Surrogate-model predictions

monoclinic HfO2 (P21/c), Te on O's site next to interstitial O by estimated hybrid DFT (HSE06) => E_bind (> 0 is attractive) for EF = Ev + Eg/2 1.43 eV
m-zirconium(IV) oxide, pair made of an O self-interstitial and a La-for-Zr substitution by ML-predicted hybrid DFT (HSE06) => E_bind (> 0 is attractive) for La_Zr (q = -1) + O_i (q = -2) -> (La_Zr-O_i) (q = -3) 0.16 eV
4H-SiC (P63mc), As on C's site next to Mg on Si's site by surrogate hybrid DFT (HSE06) => E_bind (> 0 is attractive) for neutral defects 3.35 eV